Estimated by a model fitted to DFT

Formula, Space group, System, Method, Result
4H-SiC, -, Mg in place of one Si atom next to Pd on the Si site, ML-HSE06, charge-neutral pair binding energy 0.56 eV
zinc-blende GaAs, F-43m, Ge_Ga-Mg_Ga pair, estimated HSE06, binding energy for all-neutral constituents 1.64 eV
wurtzite GaN, P63mc, complex of a Se atom occupying a N site and interstitial Be, estimated HSE06, binding energy for Se_N(+1) + Be_i(+2) + 2 e⁻ → Se_N–Be_i(+1) -0.3 eV
tungstenite (WS2), P63/mmc, S_W-Co_i complex, surrogate HSE06, fixed-charge binding energy (q = -1) 1.38 eV